Estimated by a model fitted to DFT

film of orthorhombic TiSi(110) on cubic Ta3Al2C(100); ML-estimated r2SCAN+rVV10; interface separation energy 3.54 J m-2
film of SiO2(100) [P41212] on cubic AgBr(110); ML-estimated r2SCAN+rVV10; interface separation energy 1.09 J m-2
F-43m ErAuSn(110) on P42/mnm SnO2(110); ML-estimated r2SCAN+rVV10; interface separation energy 2.24 J m-2
Fm-3m MgO(100) on I4/mcm TlInSe2(211); ML-estimated r2SCAN+rVV10; interface separation energy 0.5 J m-2
film of orthorhombic RuB2(100) on trigonal ZrTe2(0001); ML-estimated r2SCAN+rVV10; interface separation energy 0.86 J m-2
Pbam Ti9Se2(010) on I4/mcm Fe2B(101); ML-estimated r2SCAN+rVV10; interface separation energy 3.24 J m-2
film of orthorhombic Pd3B(001) on trigonal SiO2(10-10); ML-estimated r2SCAN+rVV10 (remark: this method failed a lab check: work of separation); interface separation energy 1.85 J m-2
film of fcc Al(100) on rhombohedral KBrO3(11-20); ML-estimated r2SCAN+rVV10 (remark: this method failed a lab check: work of separation); interface separation energy 3.69 J m-2
film of hexagonal LaZn5(0001) on rhombohedral ScBO3(10-11); ML-estimated r2SCAN+rVV10 (remark: this method failed a lab check: work of separation); interface separation energy 0.89 J m-2
film of orthorhombic ZrSi(010) on cubic InP(100); ML-estimated r2SCAN+rVV10 (remark: this method failed a lab check: work of separation); interface separation energy 2.17 J m-2
film of bcc Na(111) on α2-Ti3Al(0001); ML-estimated r2SCAN+rVV10; interface separation energy 1.28 J m-2
film of cubic VN(100) on tetragonal InGaAs2(001) [zincblende (100)]; ML-estimated r2SCAN+rVV10 (remark: this method failed a lab check: work of separation); interface separation energy 1.18 J m-2
film of Heusler Co2MnGe(100) on cubic Pd3Sn(100); ML-estimated r2SCAN+rVV10; interface separation energy 4.63 J m-2
film of orthorhombic Fe3Al2Si4(010) on hexagonal La(0001); ML-estimated r2SCAN+rVV10; interface separation energy 2.9 J m-2
film of orthorhombic Ba3P4(010) on wurtz-stannite Cu2HgSiS4(010); ML-estimated r2SCAN+rVV10; interface separation energy 0.75 J m-2
film of tetragonal ZnSnP2(110) on trigonal CaMg2Bi2(0001); ML-estimated r2SCAN+rVV10; interface separation energy 0.99 J m-2
film of cubic YPt3(100) on tetragonal InGaAs2(112) [zincblende (110)]; ML-estimated r2SCAN+rVV10 (remark: this method failed a lab check: work of separation); interface separation energy 2.92 J m-2
Cu(111)/CaF2(110) stack; ML-estimated r2SCAN+rVV10 (remark: this method failed a lab check: a work of adhesion's change between two substrates); work of interfacial separation per unit area 0.52 J m-2
film of orthorhombic Cu2GeTe3(101) on AlB2-type ThNi2(0001); ML-estimated r2SCAN+rVV10; interface separation energy 2.66 J m-2
film of cubic HfPdSn(100) on TiO2(100) [P42/mnm]; ML-estimated r2SCAN+rVV10; interface separation energy 1.51 J m-2
film of 1:2 ordered perovskite Ba3MgNb2O9(01-11) on rhombohedral ZrCl2(0001); ML-estimated r2SCAN+rVV10; interface separation energy 0.37 J m-2
P63/mmc Re(10-11) on Cmcm SrSn(010); ML-estimated r2SCAN+rVV10; interface separation energy 1.7 J m-2
film of Heusler Co2MnSn(111) on cubic ZrRu(110); ML-estimated r2SCAN+rVV10; interface separation energy 4.28 J m-2
film of γ′-Cu3Al(001) on fcc Al(111); ML-estimated r2SCAN+rVV10; interface separation energy 2.75 J m-2
film of tetragonal Cu2ZnGeS4(001) on ferroelectric orthorhombic HfO2(100); ML-estimated r2SCAN+rVV10; interface separation energy 1.03 J m-2
film of orthorhombic HfSi(001) on tetragonal Mo5Si3(110); ML-estimated r2SCAN+rVV10; interface separation energy 3.43 J m-2
film of trigonal ZrTe2(0001) on hexagonal V2AlC(0001); ML-estimated r2SCAN+rVV10; interface separation energy 1.91 J m-2
I4/mmm NbPd3(101) on R-3c InBO3(10-11); ML-estimated r2SCAN+rVV10 (remark: this method failed a lab check: work of separation); interface separation energy 2.82 J m-2
film of cubic BaS(100) on cubic CsHgF3(100); ML-estimated r2SCAN+rVV10; interface separation energy 1.81 J m-2
Ag(001) on NaF(001) (rock salt structure); ML-estimated r2SCAN+rVV10 (remark: this method failed a lab check: a work of adhesion's change between two substrates); work of interfacial separation per unit area 0.35 J m-2
film of hexagonal VB2(10-12) on 1:2 ordered perovskite Ba3MgNb2O9(10-12); ML-estimated r2SCAN+rVV10 (remark: this method failed a lab check: work of separation); interface separation energy 2.02 J m-2
film of hexagonal WN(10-10) on monoclinic Bi2In4S9(100); ML-estimated r2SCAN+rVV10 (remark: this method failed a lab check: work of separation); interface separation energy 0.38 J m-2